Hg0.3125Zn0.6875S0.375Te0.625/In0.5Al0.5As0.8125P0.1875 on InP(001); ML-HSE06 + SOC (remark: this method failed a lab check); conduction band lineup (In₀.₅Al₀.₅As₀.₈₁₂₅P₀.₁₈₇₅ measured from Hg₀.₃₁₂₅Zn₀.₆₈₇₅S₀.₃₇₅Te₀.₆₂₅) 0.28 eV